Estimated by a model fitted to DFT

{"formula": "zinc-blende GaAs", "sg": "F-43m", "case": "Te_As-Zr_Ga pair", "xc": "estimated HSE06", "binding energy of the complex formed via Te_As(+1) + Zr_Ga(+1) + 2 e⁻ → Te_As–Zr_Ga(0) [eV]": -0.04}
{"formula": "wurtzite ZnO", "case": "complex of one N atom in place of a host O atom and substitutional Te on the O site at nearest-neighbour separation", "xc": "ML-predicted HSE06", "remark": "shallow levels aren't counted", "transition level below conduction band (0/-1) [eV]": 0.84}
{"formula": "wurtzite GaN", "sg": "P63mc", "case": "carbon in place of one gallium atom next to niobium in place of one gallium atom", "xc": "estimated HSE06", "complex binding energy with E_F at mid-gap [eV]": -0.08}
{"formula": "Hf0.5Zr0.5O2 in hafnia's polar orthorhombic form, with Hf and Zr in alternate (001) planes", "case": "substitutional Cu on the Hf site immediately neighbouring Ti occupying one Zr site", "xc": "estimated HSE06", "remark": "shallow levels aren't counted", "transition level for +1/0 relative to the VBM [eV]": 0.65}